These calculated values have been blurred a little, so none is exact

When an Al atom occupying a Zn site beside Ag in place of one Zn atom in wurtzite ZnO is calculated with approximate HSE06, the binding energy when E_F lies at the valence band's top is 0.08 eV.
We ran approximate HSE06 on one H atom in an interstitial position with one Al atom in place of a host Zr atom as its nearest neighbour in monoclinic ZrO2 (P21/c) (remark: the host may rearrange around Al_Zr–H_i(+2)) and found that its location of ε(+2/+1) above the valence band edge is 0.58 eV.
We ran approximate HSE06 on Ga on Ge's site next to interstitial F in diamond-cubic Ge (Fd-3m) and found that its transition level above valence band (0/-2) is 0.48 eV.
When Ge on interstitial sites in charge state 0 in C (Fd-3m) (diamond-cubic, unpaired electrons: 2) is calculated with approximate HSE06 (remark: If the spin changes on the way, to 0 unpaired electrons, the barrier in r2SCAN could be as low as 7.22 eV, or lower if opposite spins part; If the spin changes on the way, to 0 unpaired electrons, the barrier in HSE06 could be as low as 7.20 eV, or lower if opposite spins part), the long-range migration barrier (in all three dimensions) is 8.15 eV.
When silicon in place of one gallium atom next to a Si_Ga substitution in β-Ga2O3 (C2/m) is calculated with approximate HSE06, the binding energy (positive if they attract) (between neutral defects) is -0.33 eV.
When a complex of lutetium substituting for hafnium and a Mg_Hf substitution in monoclinic HfO2 (P21/c) is calculated with approximate HSE06 (remark: the host may rearrange around Lu_Hf–Mg_Hf(+1); the host may rearrange around Mg_Hf(+1)), the energy released by the reaction Lu_Hf(0) + Mg_Hf(+1) → Lu_Hf–Mg_Hf(+1) is 0.74 eV.
When the C_O-V_O pair in bixbyite In2O3 (Ia-3) is calculated with approximate HSE06, the binding energy (positive if they attract) (Fermi level at the conduction band's bottom) is 1.55 eV.
We ran approximate HSE06 on a single Si atom replacing C with Ga occupying one Si site as its nearest neighbour in 4H-SiC (P63mc) (remark: Ga_Si–Si_C(+1) can rearrange into a lower defect; Ga_Si–Si_C can rearrange into a lower defect) and found that its stabilization energy of the pair in Ga_Si(0) + Si_C(+1) → Ga_Si–Si_C(+1) is 1.84 eV.